Estimates, from a fitted model

Columns: ML-estimated band gap [eV]; ML-estimated Debye temperature [K]; ML-estimated volume per atom [Å³]; ML-estimated high-frequency dielectric constant; ML-estimated bulk modulus [GPa]
N1 O1 S2 Tm3: 2.7, 312, 18.4, 5.5, 100
europous bromide (EuBr2): 3.5, 162, 32, 3.3, 29
Os0.97Ru0.03P2: 1.1, 534, 14.5, 16, 210
C1 Cl4 Ga1 Mg1 O1: 5.2, 194, 25, 2.6, 13
Ho1 In1 O8 V2: 3.2, 405, 13.1, 4.1, 130
K1 Nb1 O7 S2: 3.7, 303, 14.9, 3.2, 25
Tl2Si2Hg3S8: 2.5, 166, 24, 6.3, 30
Ba1 O1 Te1 Zn1 (P63mc): 2.7, 215, 25, 5.5, 49